crystal; symmetry; method; hole effective mass [m_e]
Tl2Ga4Te9; P4/m; ML-DFT (r2SCAN); 0.69
triclinic ScCrIn2N4; P-1; ML-DFT (r2SCAN); 1.58
monoclinic Rb2Co3O4; C2/c; ML-DFT (r2SCAN); 4.7
tetragonal Li2GaBO4; I-4; ML-DFT (r2SCAN); 3.00
monoclinic MnUCl6·3H2O; C2/c; ML-r²SCAN+U; 22.8
orthorhombic Cs4Sr3F10; Imma; ML-DFT (r2SCAN); 10.8
AgMg2InS4; I-42m; ML-DFT (r2SCAN); 1.89
Si22H14O; P-1; ML-r²SCAN+rVV10; 1.13